Learned estimates of DFT results (not calculations)

Calculations on Er<sub>4</sub>ZnGa<sub>12</sub> [Fmmm, orthorhombic] with ML-DFT-r2SCAN yield a plasma frequency of 4.17 eV. With ML-DFT-r2SCAN, we obtain for Cu<sub>16</sub>Pd<sub>3</sub>Pt<sub>8</sub>W<sub>6</sub> [P-3, trigonal] a plasma frequency of 3.03 eV. Calculations on Ba3Ni4Au4 [I-43m] with ML-DFT-r2SCAN yield a plasma frequency of 2.02 eV. With ML-DFT-r2SCAN, we obtain for Ir<sub>6</sub>Ga<sub>5</sub>Al [Immm, orthorhombic] a plasma frequency of 4.89 eV. With ML-DFT-r2SCAN, we obtain for Hf<sub>3</sub>Mg<sub>6</sub>Ta<sub>3</sub>Mn<sub>10</sub>Ge<sub>2</sub> [P-6m2, hexagonal] a plasma frequency of 1.67 eV. Calculations on CrSr<sub>2</sub> [Pmma, orthorhombic] with ML-DFT-r2SCAN yield a plasma frequency of 1.84 eV. Calculations on CuGe<sub>2</sub>Se<sub>6</sub> [Pnnm, orthorhombic] with ML-r²SCAN+rVV10, from the Fermi surface yield a mean plasma frequency of 2.05 eV. With ML-DFT-r2SCAN, we obtain for Pt<sub>5</sub>Be<sub>4</sub>Cd [P4/mmm, tetragonal] a plasma frequency of 6.59 eV. With ML-DFT-r2SCAN, we obtain for Au8FeCr2 [C2/m] a plasma frequency of 3.70 eV. With ML-DFT-r2SCAN, we obtain for Y<sub>2</sub>Th<sub>4</sub>S<sub>9</sub> [Aem2, orthorhombic] a plasma frequency of 1.96 eV. Calculations on HfAl<sub>12</sub>Cu<sub>2</sub>Ni<sub>10</sub>Pd<sub>5</sub> [P-1, triclinic] with ML-DFT-r2SCAN yield a plasma frequency of 4.06 eV. With ML-DFT-r2SCAN, we obtain for Hf6RhDy3 [P21/m] a plasma frequency of 1.95 eV. With ML-r²SCAN+rVV10, from the Fermi surface, we obtain for Hf<sub>4</sub>SnTe<sub>5</sub>As<sub>3</sub> [P3m1, trigonal] a mean plasma frequency of 2.35 eV. Calculations on Nb3InCoW6 [P-31m] with ML-DFT-r2SCAN yield a plasma frequency of 3.00 eV. Calculations on Sc<sub>2</sub>MgGa<sub>2</sub> [P4/mbm, tetragonal] with ML-DFT-r2SCAN yield a plasma frequency of 3.54 eV. With ML-DFT-r2SCAN, we obtain for SrGa2 [Imma] a plasma frequency of 2.65 eV. Calculations on Pr<sub>2</sub>Zr<sub>2</sub>Zn<sub>19</sub>Pd [R3, rhombohedral] with ML-DFT-r2SCAN yield a plasma frequency of 2.85 eV. Calculations on CaTiC<sub>2</sub> [Pnma, orthorhombic] with ML-DFT-r2SCAN yield a plasma frequency of 2.29 eV. Calculations on Pr<sub>2</sub>Pt<sub>4</sub>Zn<sub>5</sub> [Fmmm, orthorhombic] with ML-DFT-r2SCAN yield a plasma frequency of 3.31 eV. With ML-DFT-r2SCAN, we obtain for V<sub>3</sub>MoFe<sub>2</sub> [Cmmm, orthorhombic] a plasma frequency of 4.11 eV. With ML-DFT-r2SCAN, we obtain for Ba<sub>2</sub>HfGa<sub>3</sub>Fe<sub>3</sub>Ir [P-4m2, tetragonal] a plasma frequency of 1.79 eV. Calculations on TaIr<sub>5</sub>Al<sub>4</sub> [P4/mmm, tetragonal] with ML-DFT-r2SCAN yield a plasma frequency of 5.25 eV. Calculations on BaNbMgRh [R3m, rhombohedral] with ML-r²SCAN+rVV10 yield a plasma frequency of 2.45 eV. Calculations on Ca<sub>8</sub>Cu<sub>2</sub>Ga [Cm, monoclinic] with ML-DFT-r2SCAN yield a plasma frequency of 2.09 eV. Calculations on YNi<sub>6</sub>P<sub>5</sub> [Fddd, orthorhombic] with ML-DFT-r2SCAN yield a plasma frequency of 3.40 eV. Calculations on Ba2Ca6Mn3RuRh8 [P-3m1] with ML-DFT-r2SCAN yield a plasma frequency of 2.48 eV. With ML-DFT-r2SCAN, we obtain for Ni<sub>6</sub>Fe<sub>3</sub>S<sub>8</sub> [R3m, rhombohedral] a plasma frequency of 1.67 eV. With ML-DFT-r2SCAN, we obtain for YPd5Ga [P4/mmm] a plasma frequency of 4.46 eV. Calculations on SmRu<sub>2</sub>Si<sub>2</sub> [P4/nmm, tetragonal] with ML-DFT-r2SCAN yield a plasma frequency of 4.06 eV. With ML-DFT-r2SCAN, we obtain for RhCuAg2 [Pmma] a plasma frequency of 4.95 eV. With ML-DFT-r2SCAN, we obtain for Au<sub>7</sub>In<sub>3</sub> [P-3c1, trigonal] a plasma frequency of 6.58 eV. With ML-DFT-r2SCAN, we obtain for Li<sub>4</sub>Ce<sub>3</sub>Ge<sub>4</sub> [Immm, orthorhombic] a plasma frequency of 1.27 eV.